Sb6MoSe14 (space group P63/m) by ML-r²SCAN+D4 => shear modulus μ 12 GPa
La$_{3}$Cu$_{3}$Si$_{6}$Pt$_{2}$Au$_{16}$ (space group #8) by ML-r2SCAN => formation enthalpy -0.4 eV atom⁻¹
Y$_{2}$P$_{2}$O$_{7}$ (space group #2), calculated at 300 K by ML-r²SCAN+U => lattice contribution to thermal conductivity in the isotopically pure limit 2.2 W/(m K)
TiTe/InAlP$_{2}$(001) stack by ML-r²SCAN with HSE06 band edges (remark: this method failed a lab check) => n-type Schottky barrier 1.0 eV
fresnoite (Ba$_{2}$TiSi$_{2}$O$_{8}$), interstitial H by ML-HSE06 (remark: further charges may be stable) => (1-/0) CTL above the VBM 4.9 eV
PbZrO$_{3}$/LaScO$_{3}$ interface, coherently strained to (001)-oriented LaScO$_{3}$ by an ML model of a dielectric-dependent hybrid + SOC (remark: this method failed a lab check) => valence band offset E$_{v}$(PbZrO$_{3}$) − E$_{v}$(LaScO$_{3}$) 0.8 eV
WC-type MoP(10$\bar{1}$0)/rhombohedral Bi(01$\bar{1}$2), lattice match 2 by ML-r²SCAN+rVV10 (remark: this method failed a lab check) => work of separation per unit area 0.9 J/m2
amorphous S48Ti32La20 oxide by ML-r2SCAN (remark: a learned potential made the glass) => formation energy per atom -2.7 eV atom⁻¹
Sr$_{0.5}$Pb$_{0.5}$HfO$_{3}$/SrHf$_{0.25}$Ti$_{0.75}$O$_{3}$ interface, coherently strained to (001)-oriented BaSnO$_{3}$ by an ML model of a dielectric-dependent hybrid + SOC (remark: this method failed a lab check) => valence band offset E$_{v}$(Sr$_{0.5}$Pb$_{0.5}$HfO$_{3}$) − E$_{v}$(SrHf$_{0.25}$Ti$_{0.75}$O$_{3}$) 0.5 eV
a-Ca$_{0.51}$Si$_{0.49}$O$_{0.669}$N$_{0.547}$ by ML-r²SCAN+rVV10 (remark: a learned potential made the glass) => E 103 GPa
BeMg(SeO$_{4}$)$_{2}$ (001) surface (space group #14), from the bulk band edges by ML-HSE06 => ionization potential 9.8 eV
Ba2ScMg2Sb4 (space group P-3m1) by ML-r²SCAN+rVV10 => Drude plasma frequency 2.3 eV
Mo$_{3}$S$_{4}$/H-terminated diamond(111) stack by ML-r²SCAN with HSE06 band edges (remark: this method failed a lab check) => n-type Schottky barrier 4.8 eV
Ca2Zn3Ni3SbAs4 (space group P-4m2) by ML-r²SCAN+D4 => estimated band-gap energy 0.0 eV
amorphous Zr oxynitride with 11% N by ML-r²SCAN+rVV10 (remark: a learned potential made the glass) => formation energy per atom -3.4 eV atom⁻¹
amorphous SiO2/HfO2 with an oxide layer of 50% Na and 50% V by ML-r2SCAN (remark: a learned potential made the glass; this method failed a lab check; the HfO2 is largely crystalline) => ΔV$_{T}$ -1.10 V